Machine-learning estimates, not calculations

With ML-r2SCAN+rVV10, we obtain for Mg(0001) bonded to Ni$_2$Si(101) (Co2Si structure) (remark: this method has passed no lab check, and failed one on pairs that react) an interfacial cleavage energy of 2.52 J/m^2. With ML-r2SCAN+rVV10, we obtain for MgAu(100)/TaB(010) a work of separation (WoS) of 3.97 J/m^2. Calculations on I-42d ZnGeAs2(110) on Pm-3m PbTiO3(110) with ML-r2SCAN+rVV10 yield a work of separation (WoS) of 1.26 J/m^2. Calculations on Mn$_2$Au(001)/SmRh(111) with ML-r2SCAN+rVV10 yield a work of separation (WoS) of 3.21 J/m^2. Calculations on Cs(100)/Ba$_2$CaWO$_6$(001) with ML-r2SCAN+rVV10 (remark: this method failed a lab check: work of separation) yield a work of separation (WoS) of 0.73 J/m^2. Calculations on R3m GeTe(11-20) on Fm-3m CeO2(111) with ML-r2SCAN+rVV10 yield a work of separation (WoS) of 0.73 J/m^2. Calculations on P6/mmm YSi2(10-10) on R-3m KLaS2(10-14) with ML-r2SCAN+rVV10 (remark: this method failed a lab check: work of separation) yield a work of separation (WoS) of 0.64 J/m^2. Calculations on Pd$_2$B(110)/Pt(100) with ML-r2SCAN+rVV10 yield a work of separation (WoS) of 3.61 J/m^2. With ML-r2SCAN+rVV10, we obtain for V$_6$Si$_5$(010)/NbTe$_2$(10$\bar{1}$) a work of separation (WoS) of 1.36 J/m^2. Calculations on Ti$_2$O$_3$(01$\bar{1}$2)/Na(110) with ML-r2SCAN+rVV10 yield a work of separation (WoS) of 0.62 J/m^2. Calculations on CuAu$_3$(111)/Ba$_2$ZrO$_4$(001) with ML-r2SCAN+rVV10 (remark: this method failed a lab check: work of separation) yield a work of separation (WoS) of 0.83 J/m^2. Calculations on V$_3$Si(100)/HoHg(100) with ML-r2SCAN+rVV10 yield a work of separation (WoS) of 3.14 J/m^2. Calculations on ScB$_{12}$(110)/HfB$_{12}$(110) with ML-r2SCAN+rVV10 yield a work of separation (WoS) of 6.5 J/m^2. Calculations on LaRh$_2$(100)/AgScSe$_2$(10$\bar{1}$4) with ML-r2SCAN+rVV10 (remark: this method failed a lab check: work of separation) yield a work of separation (WoS) of 2.02 J/m^2. With ML-r2SCAN+rVV10, we obtain for PbTi$_3$O$_7$(001)/AgCl(100) a work of separation (WoS) of 0.6 J/m^2. Calculations on CuGaSe$_2$(110)/GaP(110) with ML-r2SCAN+rVV10 yield a work of separation (WoS) of 1.56 J/m^2.